Estimates, from a fitted model

For each compound: ML-estimated static dielectric constant; ML-estimated thermal conductivity [W/(m K)]
Zr3SnO8 = 22 5.1
Cs3Mo2P4Br3O25 = 9 1.38
Li6Tl4Mo6O23 = 10 1.26
Sr5Gd4O11 = 20 1.65
Li13Zr3F25 = 9 2.57
MgPdF4 = 5.1 3.89
Zn2BiPO6 = 16 1.67
Pb(BrO3)2 = 11 1.58
Zn4GeP4 = 14 3.93
CoH4Br2O2 = 5.6 2.08
Ni0.3Ge0.7Se = 19 2.71
Ba3Ta2HgO9 = 45 1.69
CaSiTeO6 = 9 6.4
Ni(H2AsTe4)2·2H2O = 11 1.15
Mn2GeO3 = 15 3.01
Ba2NdTaO6 = 39 1.98
YSmO3 = 21 2.53
BaMg(GeO3)2 = 9 2.66
HoScS3 = 21 1.57
Ca3MgS4 = 11 6.9
NdYO3 = 22 2.53
C0.99Si0.01 = 5.7 1421
Ca9Mn8O24 = 35 3.17
BeGa2O4 = 10 13.2
La4Ti3Se6O6 = 41 1.44
Lu2Zr2O7 = 35 1.83
Ba2SrSeO6 = 15 1.74
As2MoO6 = 19 2.62
GdTaSnO6 = 20 4.51
BaMg4V2NiO11 = 9 2.88
Ga0.92In0.08As = 13 13.5
Sr2LaTaRe3O12 = 26 1.97